Estimates, from a fitted model

For each compound: ML-estimated highest phonon frequency ω_max [cm-1]; ML-estimated isotropic shear modulus [GPa]; ML-estimated volume per atom [Å³]
HfO1.88Se0.12: 730 91 12.0
Zn6FeO8: 620 54 11.0
Mg3Mn2O7: 710 85 10.0
Mn2P2S5O: 750 19.1 20
Pd9Dy2As6Si2O31: 990 36.6 13.3
K4Re5O12 [P-3m1]: 700 78 13.0
F (elemental fluorine): 1100 3.52 15.2
Rb2VMn(CN)6: 2000 15.1 17.7
NaBi(PSe3)2: 450 11.8 26
PtMnO3: 630 67 11.2
Ca0.4Gd0.3H2.6: 1800 35.2 9.7
CaIr0.75Pt0.25O3: 690 61 11.5
LiClCO: 1700 8.6 16.0
Li3Sb3S2O12: 1100 17.8 13.8
ZrSbPd0.04Rh0.96: 230 67 20
La6FeCl10: 290 14.5 29
Sr3WSe6: 290 16.5 28
K2PtI4: 190 5.9 42
Zn3Ga3Pb4O12: 710 29.0 15.5
Hf0.21La2O7Zr1.79: 760 84 14.2
SrSnF4: 460 20.1 16.1
Sr2MgAs2: 270 26.7 28
TlGe3WO9: 1000 32.0 15.3
ErYSe3: 220 29.6 26